Surrogate-model predictions for possibly hypothetical materials (not calculations)

With ML-r2SCAN+rVV10 shifted to the HSE06 gap, we obtain for Cs2GeOSeS (space group C2/m) a birefringence value (Δn) at λ = 589 nm of 0.233.